## K3Sc3Po2Se4 (C2/m), neutral Se-site vacancy, μ_Se at the Se-rich limit
ML-r2SCAN results
formation enthalpy: 4.48 eV

## YAl3 (R-3m), neutral Al-site vacancy, μ_Al at the Al-rich limit
ML-r2SCAN results
formation enthalpy: 1.43 eV

## CdAl2S4 (Fd-3m), neutral S-site vacancy, μ_S at the S-rich limit
ML-r²SCAN+rVV10 results
formation enthalpy: 3.33 eV

## Fr5Gd2AmCdO10 (P-1), neutral Cd vacancy, Cd-rich
ML-r2SCAN results
formation enthalpy: 4.17 eV

## TaO(PO4) (P21/c), neutral O vacancy, O-rich
ML-r2SCAN results
formation enthalpy: 4.88 eV

## La3B2 (I41/a), neutral B-site vacancy, μ_B at the B-rich limit
ML-r2SCAN results
formation enthalpy: 1.25 eV

## Tb2GaIr2 (C2/c), neutral Tb vacancy, Tb-rich
ML-r2SCAN results
formation enthalpy: 3.50 eV

## Hf21O11 (Amm2), neutral Hf-site vacancy, μ_Hf at the Hf-rich limit
ML-r2SCAN results
formation enthalpy: 1.74 eV

## K2B4N5H (Pnma), neutral N-site vacancy, μ_N at the N-rich limit
ML-r2SCAN results
formation enthalpy: 5.24 eV

## CuOCN (R3m), neutral Cu vacancy, Cu-rich
ML-r2SCAN results
formation enthalpy: 0.34 eV

## Te5Ge3 (I4/mcm), neutral Te-site vacancy, μ_Te at the Te-rich limit
ML-r2SCAN results
formation enthalpy: 0.48 eV

## Y2OBr2 (C2/m), neutral Y-site vacancy, μ_Y at the Y-rich limit
ML-r2SCAN results
formation enthalpy: 2.05 eV

## Cs3NbTeS3 (R3m), neutral Te-site vacancy, μ_Te at the Te-rich limit
ML-r²SCAN+rVV10 results
formation enthalpy: 3.30 eV

## BeZnSiO4 (R3m), neutral Be-site vacancy, μ_Be at the Be-rich limit
ML-r2SCAN results
formation enthalpy: 9.22 eV

## Ni8Ga2Sb (C2/m), neutral Ga vacancy, Ga-rich
ML-r2SCAN results
formation enthalpy: 2.11 eV

## Ag2HgSiSe2S2 (Fmm2), neutral S vacancy, S-rich
ML-r²SCAN+rVV10 results
formation enthalpy: 1.81 eV

## Si2Pt2In (C2/c), neutral Pt vacancy, Pt-rich
ML-r2SCAN results
formation enthalpy: 2.26 eV

## BaY2Rh9 (R-3m), neutral Rh-site vacancy, μ_Rh at the Rh-rich limit
ML-r2SCAN results
formation enthalpy: 0.81 eV

## LiPrSiO4 (I-4), neutral O-site vacancy, μ_O at the O-rich limit
ML-r2SCAN results
formation enthalpy: 6.09 eV

## Be3Si4Ag8HgSe16 (P-1), neutral Se-site vacancy, μ_Se at the Se-rich limit
ML-r2SCAN results
formation enthalpy: 1.57 eV

## B2WO6 (P321), neutral O-site vacancy, μ_O at the O-rich limit
ML-r2SCAN results
formation enthalpy: 4.86 eV

## Y2Mn12Mo7N19 (Cmcm), neutral N vacancy, N-rich
ML-r2SCAN results
formation enthalpy: 0.98 eV

## Mg16TeSe8S7 (I-42m), neutral Te-site vacancy, μ_Te at the Te-rich limit
ML-r2SCAN results
formation enthalpy: 3.85 eV

## NaTa2Zn13Rh2 (Cmmm), neutral Rh-site vacancy, μ_Rh at the Rh-rich limit
ML-r2SCAN results
formation enthalpy: 2.27 eV